Every entry in this file is a machine-learned estimate of what the listed functional would return, not a calculated or measured result. Some random noise has been added.

Our ML-predicted r2SCAN estimate of the segregation energy per atom (most stable interface position minus a position inside the semiconductor) for a single Ni interstitial at the MoN/Si(001) interface (remark: an idealized interface) is -0.73 eV.
If you need the binding energy (positive if they attract) (between neutral defects) for Cu on Ge's site next to Fe on Ge's site in diamond-cubic Ge (Fd-3m), ML-predicted HSE06 gives 0.1 eV.
The pairwise binding energy obtained with ML-predicted HSE06 for F occupying one Se site with substitutional Cu on the W site as its nearest neighbour in monolayer WSe2 (remark: all defects neutral) is about 2.51 eV.
ML-predicted r2SCAN+rVV10 predicts the relaxed adhesion energy (work per area to split the interface, minimized over which surface keeps the impurity) for a layer of TiN(001) on a substrate of HfSi(111) with a sheet density of 5.2e14 N atoms per cm² sandwiched between them (remark: this method has passed no lab check, and failed one on pairs that react) to be about 1.6 J m-2.
With the ML-predicted r2SCAN+rVV10 functional, the interfacial work of separation (both surfaces relaxed, impurity retained by the one that binds it more strongly) for an overlayer of Au(111) on Mo-terminated Mo2B(001) with 2/3 ML of B at the buried interface (remark: this method has passed no lab check, and failed one on pairs that react) works out to about 2.8 J m-2.
